| formula | symmetry | case | method | remark | result |
|---|---|---|---|---|---|
| MgTe | P6422 | Li on Mg's site | ML-DD-RSH-CAM | further charges may be stable | (0/-1) CTL above the VBM 0.28 eV |
| Re2W5O22 | Cmc21, orthorhombic | for T = 300 K | ML-r²SCAN+U | - | isotopically pure κph 2.78 W/m-K |
| ZnK3RbSb2 | P63/mmc, hexagonal | - | ML-HSE06 | - | predicted Eg 1.42 eV |
| ordered Sn0.2Ge0.4Si0.4 | C2, monoclinic | - | ML-r²SCAN+rVV10 | - | formation enthalpy 0.04 eV atom⁻¹ |
| C6H4ClCu2N5 | Cc, monoclinic | - | ML-r²SCAN+rVV10 | - | effective mass of electrons 5.3 m_e |
| crystalline Cd3BeN4 on an Al2O3 substrate | - | - | ML-r²SCAN | a learned potential made the glass; this method failed a lab check | Φm,eff 4.04 eV |
| (20-21)-oriented ordered CdS0.5Se0.5 surface | P3m1, trigonal | from the bulk band edges | ML-HSE06 | - | ionization energy 6.44 eV |
| Tl(0001) on Sc2Si2O7(111) (thortveitite structure) | - | - | ML-r²SCAN+rVV10 with HSE06 band edges | - | φBn 1.82 eV |
| interface of AlAs0.8125Sb0.1875 with In0.3125Ga0.6875As (substrate: AlP0.125Sb0.875(110)) | - | - | ML-HSE06 with spin–orbit coupling | this method failed a lab check | VBO (AlAs0.8125Sb0.1875 − In0.3125Ga0.6875As) -0.27 eV |
| BeThN2 | P21/c | - | ML-r²SCAN+rVV10 | without LO-TO splitting | highest phonon wavenumber at q = 0 (without LO–TO splitting) 862 cm⁻¹ |
| CaAg on GaN(10-10) | - | - | ML-r²SCAN with HSE06 band edges | this method failed a lab check | φBn 1.09 eV |
| ScF3(100)/BaAgSb(10-10) heterostructure | - | - | ML-r²SCAN+rVV10 with HSE06 band edges | - | VBO (ScF3 − BaAgSb) -7.25 eV |
| MnCoB2 | Pmn21 | (001) surface | ML-r²SCAN | - | work function 4.57 eV |
| interface of β-AlGaO3 with β-In0.25Ga1.75O3 (substrate: β-Al0.75Ga1.25O3(010)) | - | - | an ML model of a dielectric-dependent hybrid with spin–orbit coupling | this method failed a lab check | VBO (β-AlGaO3 − β-In0.25Ga1.75O3) -0.01 eV |
| La3AlMnS7 | P63 | - | ML-r²SCAN | - | elastic shear modulus 31.1 GPa |
| melt-quenched amorphous Co83W10Hf7 | - | - | ML-r²SCAN | a learned potential made the glass | formation energy relative to the pure elements 0.12 eV atom⁻¹ |
| I4/mmm NbGa3(112) on R-3m KLaTe2(10-14) | - | - | ML-r²SCAN+rVV10 with HSE06 band edges | this method failed a lab check | φBn 0.69 eV |
| amorphous Ca80Mg10Cu10 | - | - | ML-r²SCAN | a learned potential made the glass; the modulus is about 15% above a fully relaxed glass's | Young's modulus 18.8 GPa |
| CoCa2SbO6 | P21/c, monoclinic | - | ML-r²SCAN+U | without LO-TO splitting | highest phonon wavenumber at q = 0 (without LO–TO splitting) 730 cm⁻¹ |
| SrTlO2Br | P21/m, monoclinic | point defect N_O | ML-r²SCAN with HSE06 band edges | further charges may be stable | (0/-1) CTL above the VBM 1.93 eV |
| Fe | Fm-3m | dilute Mg solute | ML-r²SCAN | - | solution energy E_sol (elemental solute reference) 1.11 eV |
| La2LiBa2RbS6 | P-1, triclinic | - | ML-r²SCAN | - | effective mass of electrons 0.68 m_e |
| Dy2TeS2 | I-42d | - | ML-r²SCAN+rVV10 | - | formation enthalpy -2.17 eV atom⁻¹ |
| glassy Sr46Ni4H50 (2.162 g/cm3) | - | - | ML-r²SCAN | a learned potential made the glass | DC dielectric constant 12.4 |